# Surrogate-model predictions for possibly hypothetical materials

We ran ML-DFT (r2SCAN) on orthorhombic Co-Ni-Mo-Pd compound Co₃Ni₂Mo₃Pd₄ (space group Pna2₁) and found that its plasma frequency is 2.5 eV.